ML estimates for real and hypothetical materials (not calculations).

We ran ML-r2SCAN+U on Sr5Cr3O12Br (space group P63, no. 173) and found that its me* is 15 m₀.
We ran ML-DFT (r2SCAN) on Ag2SnSe3 (space group P21/c, no. 14) and found that its me* is 0.13 m₀.
We ran ML-DFT (r2SCAN) on MgAl2FeSi7P8 (space group I-4, no. 82) and found that its me* is 0.7 m₀.
When Lu2Cd8B7HO22 (space group P2, no. 3) is calculated with ML-DFT (r2SCAN), the me* is 0.5 m₀.
When Yb2Cr2O7 (space group C2/m, no. 12) is calculated with ML-r2SCAN+U, the me* is 18 m₀.
When K3Nd(PO4)2 (space group P21/m, no. 11) is calculated with ML-DFT (r2SCAN), the me* is 1.0 m₀.
When Cd2SnF6 (space group P-1) is calculated with ML-r2SCAN+rVV10, the me* is 0.9 m₀.
When CuTa13O33 (space group C2/m, no. 12) is calculated with ML-DFT (r2SCAN), the me* is 0.9 m₀.
When Mg3B6C8 (space group P21/c, no. 14) is calculated with ML-DFT (r2SCAN), the me* is 0.6 m₀.
We ran ML-r2SCAN+rVV10 on Cs2Sn2S3 (space group P63/mmc, no. 194) and found that its me* is 0.5 m₀.
We ran ML-r2SCAN+U on AgCuMoF6 (space group P-31c) and found that its me* is 6 m₀.
We ran ML-r2SCAN+rVV10 on Cs2InAlSe4 (space group C2/c, no. 15) and found that its me* is 0.4 m₀.